Calculated results with some random noise added

Formula	Symmetry	System	Functional	Remark	Result
wurtzite GaN	P63mc	P substituting for N and an extra Be atom between lattice sites side by side	approximate HSE06	-	Fermi-level-dependent binding energy at mid-gap -0.21 eV
AlAs	F-43m	calcium migration by the vacancy mechanism, zinc-blende, on Al's site, paired with a vacancy of Al, charge -4	approximate r2SCAN	The guest and the vacancy have formal charges of one sign, so they may repel, and be kept together only by the definition; In r2SCAN a form with the empty site further from the guest, or the host further rearranged, lies up to 0.1 eV below the lowest compact form; The r2SCAN search in 216 sites also met a path whose top is at only about 1.5 eV	migration enthalpy (in all three dimensions) 1.67 eV
A-type La2O3	-	F-on-O substitution paired with substitutional Zr on the La site at nearest-neighbour distance	approximate HSE06	a level of F_O–Zr_La(-2) may be missing	transition level above valence band (-1/-2) 5.27 eV
ZrO2	P21/c	vacancy-mediated Hf diffusion, monoclinic, on Zr's site, paired with a vacancy of Zr, charge -4	approximate r2SCAN	-	hopping barrier for long-range diffusion (along [0 0 1]) 2.79 eV
α-quartz SiO2	-	B_Si-Cu_i pair	approximate HSE06	-	fixed-charge binding energy (q = +1) 2.35 eV
monoclinic HfO2	-	O interstitial next to one Zr atom in place of a host Hf atom	approximate HSE06	-	binding energy for Zr_Hf(0) + O_i(-2) → Zr_Hf–O_i(-2) 0.07 eV
GaP	-	N on the P site paired with a P vacancy in the +1 charge state, zinc-blende	approximate HSE06	At the lowest form or the saddle a carrier is only weakly bound, and spreads over much of the supercell	migration barrier (in all three dimensions) 3.03 eV
β-Ga2O3	-	interstitially diffusing Br in the +1 charge state	approximate HSE06	-	migration barrier (along [0 1 0]) 0.28 eV
α-Al2O3	-	extra, interstitial H atom beside C in place of one O atom	approximate HSE06	-	stabilization energy of the pair in C_O(0) + H_i(+1) → C_O–H_i(+1) 1.17 eV
Al	Fm-3m	Mn migration by the vacancy mechanism, fcc, on Al's site, paired with a vacancy of Al	approximate r2SCAN	-	migration enthalpy (in all three dimensions) 1.46 eV
Cu2O	Pn-3m	La migration by the interstitial mechanism, cuprite, charge +3	approximate r2SCAN	The lowest form's or the saddle's largest moves, in the smaller cell and then in HSE06, add up to over 0.8 Å, so HSE06's value is less sure	hopping barrier for long-range diffusion (in all three dimensions) 0.14 eV
wurtzite AlN	-	Ga_Al substitutional defect and a single N interstitial on neighbouring sites	approximate HSE06	-	transition level for -1/-3 relative to the VBM 4.7 eV
bulk 2H-WS2	-	oxygen replacing a sulfur atom paired with the tungsten vacancy	approximate HSE06	-	E_C − ε(0/-1) 1.48 eV
GaAs	F-43m	Cl migration by the interstitial mechanism, zinc-blende, charge +1	approximate r2SCAN	-	migration barrier (in all three dimensions) 1.37 eV
diamond (C)	-	one Al atom in place of a host C atom directly beside one O atom in place of a host C atom	approximate HSE06	-	binding energy (positive if they attract) (Al_C(-1) + O_C(0) → Al_C–O_C(-1)) 3.8 eV
rhombohedral LaAlO3	-	first-neighbour pair formed by a vacancy left by a missing La atom and one H atom in an interstitial position	approximate HSE06	the host may rearrange around v_La–H_i(+2); a lower state of v_La–H_i(+2) may be missing; the host may rearrange around v_La–H_i(+1)	+2/+1 ionization level above the VBM 0.34 eV
bulk 2H-MoS2	-	complex of a carbon atom occupying a sulfur site and rhenium in place of one molybdenum atom	approximate HSE06	the donor level of Re_Mo is probably too deep	binding energy when E_F lies at mid-gap 0.58 eV
zinc-blende SiC	-	Cl at a C site	approximate HSE06	-	+3/+2 level, VBM-referenced 1.36 eV
diamond cubic Si	Fd-3m	In atom occupying a Si site next to a Se atom occupying a Si site	approximate HSE06	at or just beyond a band edge in HSE06	E_C − ε(0/-1) -0.21 eV
zircon-type HfSiO4	-	nearest-neighbour configuration of one Y atom in place of a host Hf atom and the Y-on-Hf substitution	approximate HSE06	-	fixed-charge binding energy (q = -1) 0.45 eV
bulk 2H-WSe2	-	Ta substituting for W paired with the N-on-Se substitution at nearest-neighbour distance	approximate HSE06	-	transition level above valence band (-1/-2) 0.64 eV
h-BN	-	Be_B substitution paired with a vacancy on the N site	approximate HSE06	-	fixed-charge binding energy (q = -2) 1.16 eV
bixbyite Y2O3	-	F in place of one O atom paired with a F atom occupying an O site	approximate HSE06	-	pair binding energy (F_O(0) + F_O(0) → F_O–F_O(0)) 0.76 eV
rutile SnO2	P42/mnm	Zn at a site normally held by Sn next to the Ta_Sn substitutional defect	approximate HSE06	-	pair binding energy for a Fermi level at the conduction band's bottom 1.31 eV